{"compound": "amorphous S-Ge (11 at.% Ge, balance S)", "method": "ML-r2SCAN with HSE06's shift", "remark": "a learned potential made the glass; this method failed a lab check", "estimated Tauc band gap [eV]": 2.46}
{"compound": "amorphous Ti61Ca39 oxide", "method": "ML-r2SCAN with HSE06's shift", "remark": "a learned potential made the glass; this method failed a lab check", "estimated Tauc band gap [eV]": 4.41}
{"compound": "amorphous aluminum lanthanum zirconium oxide (Al₀.₄₈La₀.₃₇Zr₀.₁₅O₁.₅₇₅)", "method": "ML-r2SCAN with HSE06's shift", "remark": "a learned potential made the glass; this method failed a lab check", "estimated Tauc band gap [eV]": 5.61}
{"compound": "amorphous Se-Ge-Te (37 at.% Ge and 11 at.% Te, balance Se)", "method": "ML-r2SCAN with HSE06's shift", "remark": "a learned potential made the glass; this method failed a lab check", "estimated Tauc band gap [eV]": 1.11}
{"compound": "amorphous S-Zr-Sb (19 at.% Zr and 7 at.% Sb, balance S)", "method": "ML-r2SCAN with HSE06's shift", "remark": "a learned potential made the glass; this method failed a lab check", "estimated Tauc band gap [eV]": 2.01}
{"compound": "amorphous Se-Ge-Sb (22 at.% Ge and 9 at.% Sb, balance Se)", "method": "ML-r2SCAN with HSE06's shift", "remark": "a learned potential made the glass; this method failed a lab check", "estimated Tauc band gap [eV]": 1.69}
{"compound": "amorphous Si51Zr31Mo18 oxynitride with 12% N", "method": "ML-r2SCAN with HSE06's shift", "remark": "a learned potential made the glass; this method failed a lab check", "estimated Tauc band gap [eV]": 3.96}
{"compound": "amorphous Sn83Ba17 oxide", "method": "ML-r2SCAN with HSE06's shift", "remark": "a learned potential made the glass; this method failed a lab check", "estimated Tauc band gap [eV]": 2.56}
{"compound": "amorphous Ge-As-Se (23 at.% As and 23 at.% Se, balance Ge)", "method": "ML-r2SCAN with HSE06's shift", "remark": "a learned potential made the glass; this method failed a lab check", "estimated Tauc band gap [eV]": 0.51}
{"compound": "amorphous Se-Ge-Te (33 at.% Ge and 31 at.% Te, balance Se)", "method": "ML-r2SCAN with HSE06's shift", "remark": "a learned potential made the glass; this method failed a lab check", "estimated Tauc band gap [eV]": 0.86}
{"compound": "amorphous Te-As-Ge-Sn (30 at.% As, 25 at.% Ge and 8 at.% Sn, balance Te)", "method": "ML-r2SCAN with HSE06's shift", "remark": "a learned potential made the glass; this method failed a lab check", "estimated Tauc band gap [eV]": 0.42}
{"compound": "amorphous Se-Sb-S (40 at.% Sb and 16 at.% S, balance Se)", "method": "ML-r2SCAN with HSE06's shift", "remark": "a learned potential made the glass; this method failed a lab check", "estimated Tauc band gap [eV]": 1.47}
{"compound": "glassy Ti0.87Nb0.13O2.06", "method": "ML-r2SCAN with HSE06's shift", "remark": "a learned potential made the glass; this method failed a lab check", "estimated Tauc band gap [eV]": 4.00}
{"compound": "amorphous lanthanum silicon oxide (La₀.₇₇Si₀.₂₃O₁.₆₁₅)", "method": "ML-r2SCAN with HSE06's shift", "remark": "a learned potential made the glass; this method failed a lab check", "estimated Tauc band gap [eV]": 5.39}
{"compound": "amorphous La55Al35Sc10 oxide", "method": "ML-r2SCAN with HSE06's shift", "remark": "a learned potential made the glass; this method failed a lab check", "estimated Tauc band gap [eV]": 5.47}
{"compound": "amorphous Te-Ge-Sn (28 at.% Ge and 17 at.% Sn, balance Te)", "method": "ML-r2SCAN with HSE06's shift", "remark": "a learned potential made the glass; this method failed a lab check", "estimated Tauc band gap [eV]": 0.33}